A fitted model's guesses for possibly hypothetical materials

crystal  space group  case  theory  remark  result
Lu6Ti4O17(111) slab  P2/c, monoclinic  from the bulk band edges  ML-r2SCAN meta-GGA  -  ionization energy 6.6 eV
GaAs/Al0.125Ga0.875As0.875Sb0.125 interface, strained to GaAs (110)  -  -  ML-HSE06+SOC  this method failed a lab check  hole barrier from the first layer into the second -0.2 eV
Ti2PTe2(11-26) slab  P-3c1, trigonal  -  ML-DFT (PBEsol)  -  work function 4.8 eV
MnFePt6(112) slab  P4/mmm, tetragonal  -  ML-r2SCAN meta-GGA  -  adsorption energy of CO by r2SCAN -1.8 eV
PbZrO3/BaZr0.25Ti0.75O3 interface, strained to PrScO3 (001)  -  -  an ML model of a dielectric-dependent hybrid+SOC  this method failed a lab check  electron barrier from the first layer into the second -0.8 eV
Sr2SnSb3(100) slab  Pnma, orthorhombic  -  ML-r2SCAN+rVV10  -  surface energy 0.5 J/m²
In0.1875Al0.125Ga0.6875As/Al0.4375Ga0.5625As on GaAs(001)  -  -  ML-HSE06+SOC  this method failed a lab check  electron barrier from the first layer into the second 0.4 eV
Sb in Ag at 850 K  -  -  ML-r2SCAN meta-GGA  -  free energy of segregation to grain boundaries -0.1 eV
In5Ge3  C2/c  (310) surface  ML-r2SCAN meta-GGA  -  surface energy 0.4 J/m²
amorphous AlHfYOx (Al:Hf:Y = 81:12:7)  -  -  ML-r2SCAN+rVV10  a learned potential made the glass  density 4.3 g/cm³
amorphous Ge–Si–Se (17 at.% Ge, 52 at.% Si and 31 at.% Se)  -  -  ML-r2SCAN+rVV10  a learned potential made the glass  Young's modulus 57 GPa
Cu7Si  Fm-3m, cubic  -  ML-r2SCAN meta-GGA  -  phonon-limited resistivity at 300 K 6 μΩ cm
Mg2HfO4  C2/m, monoclinic  Cl-on-O substitution  ML-r2SCAN with HSE06 band edges  further charges may be stable  transition level above valence band (+1/0) 4.8 eV
Au  Fm-3m, cubic  isolated Sb solute atom  ML-r2SCAN meta-GGA  -  heat of solution from its element 0.6 eV
PdCuC  P-1, triclinic  -  ML-r2SCAN meta-GGA  -  formation energy 0.1 eV per atom
ZnSr8Mn15Sb16  Cm, monoclinic  -  ML-r2SCAN+rVV10  -  bulk modulus 46 GPa